Crystal, Theory, Interface energy [J m-2]
HfGe2 on Ga2AsP(110), ML-DFT-r2SCAN, 0.62
Mg in contact with ZnTe(001), ML-DFT-r2SCAN, -0.42